Surrogate-model predictions

When a RuO2(110) (P4_2/mnm)/NdZn(110) (Pm-3m) stack is calculated with ML-estimated r²SCAN+rVV10, the ideal work of separation is 3.88 J/m².
When a Ti2AlN(0001) (P6_3/mmc)/CaSe(100) (Fm-3m) stack is calculated with ML-estimated r²SCAN+rVV10 (remark: this method failed a lab check: work of separation), the ideal work of separation is 1.46 J/m².
We ran ML-estimated r²SCAN+rVV10 on Amm2 BaTiO3(100) on Fd-3m MgAl2O4(100) and found that its ideal work of separation is 2.22 J/m².
When a Mo5Si3(101) (I4/mcm)/Ir(111) (Fm-3m) stack is calculated with ML-estimated r²SCAN+rVV10, the ideal work of separation is 5.16 J/m².
When a NiB(111) (Cmcm)/LiZnP(110) (F-43m) stack is calculated with ML-estimated r²SCAN+rVV10 (remark: this method failed a lab check: work of separation), the ideal work of separation is 1.29 J/m².
When a WB(001) (I4_1/amd)/BaHCl(001) (P4/nmm) stack is calculated with ML-estimated r²SCAN+rVV10 (remark: this method failed a lab check: work of separation), the ideal work of separation is 0.72 J/m².
When a Zr2Ni(101) (I4/mcm)/NbSe3(001) (P2_1/m) stack is calculated with ML-estimated r²SCAN+rVV10, the ideal work of separation is 2.91 J/m².
When NbN(110) covered by Pd(111) is calculated with ML-estimated r²SCAN+rVV10 (remark: this method has passed no lab check, and failed one on pairs that react), the ideal work of separation is 3.9 J/m².
We ran ML-estimated r²SCAN+rVV10 on a HfB2(10-11) (P6/mmm)/InBi(001) (P4/nmm) stack and found that its ideal work of separation is 1.08 J/m².
We ran ML-estimated r²SCAN+rVV10 on a NaErS2(10-14) (R-3m)/TeO2(100) (P4_12_12) stack and found that its ideal work of separation is 0.66 J/m².
We ran ML-estimated r²SCAN+rVV10 on Zr-terminated CaZrO3(010) covered by RuAl(110) (remark: this method failed a lab check: a work of adhesion's change between two substrates) and found that its ideal work of separation is 1.65 J/m².
We ran ML-estimated r²SCAN+rVV10 on a Ti(10-11) (P6_3/mmc)/WC(11-20) (P-6m2) stack and found that its ideal work of separation is 6.39 J/m².